Machine-learning estimates, not calculations

monoclinic hafnium oxide (P2₁/c), complex of a Sc dopant on a Hf site and the N interstitial
functional: ML-predicted DFT-HSE06
remark: shallow levels aren't counted
charge-state transition level (+/0) under the CBM: 3.38 eV

α-alumina (R3̄c), complex of a Fe dopant on an Al site and a La dopant on an Al site
functional: estimated DFT-HSE06
remark: shallow levels aren't counted
charge-state transition level (-/2-) referenced to the VBM: 7.37 eV

rutile germanium dioxide (P4₂/mnm), complex of an Al dopant on a Ge site and the Co interstitial
functional: estimated DFT-HSE06
remark: shallow levels aren't counted
charge-state transition level (+/0) referenced to the VBM: 2.87 eV

diamond cubic Si (Fd-3m), interstitial Fe next to interstitial Si
functional: ML-DFT-HSE06
remark: shallow levels aren't counted
charge-state transition level (+/0) under the CBM: 0.7 eV

alpha-quartz SiO2 (P3221), B on Si's site next to interstitial O
functional: surrogate DFT-HSE06
remark: shallow levels aren't counted
charge-state transition level (-/3-) under the CBM: 2.29 eV

4H-silicon carbide, complex of a Be dopant on a Si site and an In dopant on a Si site
functional: estimated DFT-HSE06
binding energy (positive = bound) for neutral pair from neutral constituents: 0.64 eV

magnesium oxide (Fm3̄m), migration of the Ti interstitial, rock-salt, q = +3
functional: ML-estimated DFT-r2SCAN
migration barrier: 1.7 eV

zinc-blende boron nitride, complex of a Cl dopant on a N site and a Ti dopant on a B site
functional: ML-estimated DFT-HSE06
binding energy (positive = bound) for neutral pair from neutral constituents: 2.21 eV

wurtzite aluminum nitride, complex of a Mn dopant on an Al site and a Ta dopant on an Al site
functional: ML-DFT-HSE06
binding energy (positive = bound) for (Mn_Al–Ta_Al) (q = +1) formed from Mn_Al (q = -1) + Ta_Al (q = +2): 1.32 eV

anatase titanium dioxide (I4₁/amd), complex of a Sc dopant on a Ti site and a Ta dopant on a Ti site
functional: ML-estimated DFT-HSE06
binding energy (positive = bound) for (Sc_Ti–Ta_Ti) (q = +1) formed from Sc_Ti (q = 0) + Ta_Ti (q = +1): 0.01 eV

carbon (Fd3̄m), migration of the Co interstitial, diamond-cubic, q = +3
functional: ML-estimated DFT-HSE06
migration barrier: 2.39 eV

m-zirconia, complex of a F dopant on an O site and a Li dopant on a Zr site
functional: surrogate DFT-HSE06
remark: shallow levels aren't counted
charge-state transition level (2+/+) referenced to the VBM: 0.44 eV

β-silicon nitride (P6₃/m), complex of a Sr dopant on a Si site and a Ta dopant on a Si site
functional: ML-predicted DFT-HSE06
binding energy (positive = bound) for (Sr_Si–Ta_Si) (q = -1) formed from Sr_Si (q = -2) + Ta_Si (q = +1): 1.51 eV

monoclinic gallium oxide, complex of a F dopant on an O site and an O antisite on the Ga site
functional: ML-estimated DFT-HSE06
remark: shallow levels aren't counted
charge-state transition level (+/0) referenced to the VBM: 2.3 eV

wurtzite zinc oxide (P6₃mc), complex of a Mg dopant on a Zn site and a N dopant on an O site
functional: ML-estimated DFT-HSE06
remark: shallow levels aren't counted
charge-state transition level (3+/0) referenced to the VBM: 0.45 eV

wurtzite GaN (P63mc), As on Ga's site next to interstitial N
functional: ML-predicted DFT-HSE06
binding energy (positive = bound) for Fermi level at the conduction band minimum: 1.55 eV

zinc-blende aluminum arsenide (F4̄3m), complex of a vacant Al site and the H interstitial
functional: ML-predicted DFT-HSE06
binding energy (positive = bound) for (Vac_Al–Hᵢ) (q = -1) formed from Vac_Al (q = -2) + Hᵢ (q = +1): 2.08 eV

diamond-cubic germanium, complex of Mg at a substitutional site and Te at a substitutional site
functional: surrogate DFT-HSE06
binding energy (positive = bound) for Fermi level at the valence band maximum: 1.54 eV

rutile tin dioxide (P4₂/mnm), complex of a Si dopant on a Sn site and a Ta dopant on a Sn site
functional: ML-predicted DFT-HSE06
binding energy (positive = bound) for neutral pair from neutral constituents: 0.21 eV

zinc-blende gallium arsenide, complex of an O dopant on an As site and the Co interstitial
functional: surrogate DFT-HSE06
binding energy (positive = bound) for (O_As–Coᵢ) (q = 0) formed from O_As (q = -1) + Coᵢ (q = +1): 0.96 eV

zircon-type hafnium silicate, complex of a Sc dopant on a Hf site and an Y dopant on a Hf site
functional: estimated DFT-HSE06
binding energy (positive = bound) for (Sc_Hf–Y_Hf) (q = -2) formed from Sc_Hf (q = -1) + Y_Hf (q = -1): -0.32 eV

Si2N2O (Cmc21), Ti on Si's site next to interstitial K
functional: surrogate DFT-HSE06
binding energy (positive = bound) for Fermi level in the middle of the gap: 0.37 eV

IGZO (P2/m), complex of a Be dopant on a Ga site and a N dopant on an O site, alloy in an ordered configuration
functional: estimated DFT-HSE06
binding energy (positive = bound) for (Be_Ga–N_O) (q = +3) formed from Be_Ga (q = -1) + N_O (q = +4): 2.59 eV

gallium antimonide (F4̄3m), migration of the Sc interstitial, zinc-blende, q = +3
functional: ML-predicted DFT-r2SCAN
migration barrier: 1.15 eV

molybdenite (molybdenum disulfide) (P6₃/mmc), complex of a Lu dopant on a Mo site and a N dopant on a S site
functional: estimated DFT-HSE06
remark: shallow levels aren't counted
charge-state transition level (0/-) referenced to the VBM: 0.23 eV